Calculated results with some random noise added

When Ge on the Ga sublattice with the S_N substitutional defect as its nearest neighbour in hexagonal GaN is calculated with approximate HSE06 (remark: at or just beyond a band edge in HSE06), the ε(+2/0) referenced to the valence band edge is 3 eV.
We ran approximate HSE06 on the 1NN complex of one Be atom in place of a host Ga atom with substitutional S on the O site in beta-Ga2O3 (space group C2/m) and found that its energy of the +1/-1 transition above the valence band top is 2.27 eV.
When La occupying one Al site and the Mg_Al substitutional defect side by side in α-Al2O3 (space group R-3c) is calculated with approximate HSE06 (remark: the host may rearrange around La_Al–Mg_Al(+1)), the transition level above valence band (+2/+1) is 0.4 eV.